Compound & Space group & Case & Method & Total energy change on exchanging the positions of two nearby atoms [eV] \\
\hline
Ta2O3 & C2/m & Ta and O on each other's sites, charge: 0 & ML-r²SCAN+rVV10 & 8.13 \\